Crystal & Space group & System & Theory & Remark & Result \\
\hline
SnSe$_2$ & No. 140 & (111)-oriented surface & ML-r2SCAN+rVV10 & - & work function 5.06 eV \\
Mg7Ge8O22(O2) & C2/m & - & ML-r2SCAN & - & electronic permittivity 3.25 \\
LiBS$_2$ & No. 122 & sulfur-on-boron antisite defect, under the most favorable growth conditions for the defect & ML-r2SCAN with HSE06 band edges & further charges may be stable & formation energy with Fermi level in mid gap 3.22 eV \\
Ba4YSbO8 & Cmmm & - & ML-r2SCAN & without LO-TO splitting & highest zone-center phonon 699 cm⁻¹ \\
Li4La4SiSn3 & R-3m & - & ML-r2SCAN & - & bulk modulus 47.1 GPa \\
V$_3$Cd$_3$Na$_4$O$_{12}$Cl & No. 218 & (100)-oriented surface, from the bulk band edges & ML-HSE06 & - & ionization energy 7.53 eV \\
Ce2Zr14TeSe7 & C2/m & (001) surface & an ML model of the study of adsorption in HSE06 (starting from r2SCAN's structures) & - & adsorption energy of H by HSE06 -1.22 eV \\
monolayer HfS2 on RhTe2 & - & - & ML-r2SCAN+rVV10 & - & unrelaxed work of separation 0.26 J/m² \\